Output of a DFT surrogate for possibly hypothetical materials.

1. IrGe/BP (001) contact: ML-r²SCAN interfacial energy 0.97 J/m^2
2. LaSn3/AlGaSb2 (001) contact: ML-r²SCAN interfacial energy 0.04 J/m^2
3. PdGa5 on Ga2AsSb(110): ML-r²SCAN interfacial energy 0.45 J/m^2
4. PdCoO2/InP (100) contact: ML-r²SCAN interfacial energy -1.95 J/m^2